A vacancy on the Te sublattice in ordered Mg0.2Hg0.8Te (space group I-4m2) was studied in ML-HSE06 (remark: further charges may be stable), where its (+1/0) charge transition level above the VBM equals 0.4 eV. Within ML-HSE06, Zr at the Bi position in Bi2O9Si3 (space group P6_3/m) (remark: further charges may be stable) is found to have a (+1/0) charge transition level above the VBM of 3.9 eV. A U-on-Na antisite defect in KNa3O8U2 (space group Cmcm) was studied in ML-HSE06 (remark: further charges may be stable), where its (+1/0) charge transition level above the VBM equals 3.4 eV. Within ML-r2SCAN+rVV10 with HSE06 band edges, a vacancy on the Cl sublattice in CH10AlClN2O6P2 (space group Cmcm) (remark: further charges may be stable) is found to have a (+1/0) charge transition level above the VBM of 4.9 eV. Within ML-HSE06, a native Bi interstitial in As2B3Bi25O47 (space group P6/mmm) (remark: further charges may be stable) is found to have a (+1/0) charge transition level above the VBM of 2.6 eV. Eu on Ca's site in Ca2LaNbO6 (space group R3) was studied in ML-r2SCAN with HSE06 band edges (remark: further charges may be stable), where its (+1/0) charge transition level above the VBM equals 3.3 eV. Na on Ga's site in K6Na3GaSb4 (space group P63/mmc) was studied in ML-HSE06 (remark: further charges may be stable), where its (+1/0) charge transition level above the VBM equals 0.3 eV. F on O's site in SiO2 (space group C2221) was studied in ML-DD-RSH-CAM (remark: further charges may be stable), where its (+1/0) charge transition level above the VBM equals 7.2 eV. An interstitial H atom in CdMg3O12Ti4 (space group P1) was studied in ML-HSE06 (remark: further charges may be stable), where its (+1/0) charge transition level above the VBM equals 3.8 eV. Cl at the O position in Au2O10Se3 (space group Cmc2_1) was studied in ML-r2SCAN+rVV10 with HSE06 band edges (remark: further charges may be stable), where its (+1/0) charge transition level above the VBM equals 2.1 eV. A Hf-on-Ca antisite defect in CaHfN2 (space group P4/nmm) was studied in ML-HSE06 (remark: further charges may be stable), where its (+1/0) charge transition level above the VBM equals 2.4 eV. Within ML-HSE06, Br at the Se position in ordered Mg0.75Hg0.25Se (space group P-43m) (remark: further charges may be stable) is found to have a (+1/0) charge transition level above the VBM of 2.3 eV.